Machine-learning estimates, not calculations

Task: estimate the surrogate DFT-HSE06 result for Cr migration by the interstitial mechanism in ZnO [P63mc] (wurtzite, charge +1).
Answer: migration barrier 0.64 eV

Task: estimate the surrogate DFT-HSE06 result for vacancy-mediated Br diffusion on the O sublattice in cubic scandium oxide Sc$_2$O$_3$ [Ia$\bar{3}$, cubic] (bixbyite, q=+1).
Answer: migration barrier 2.87 eV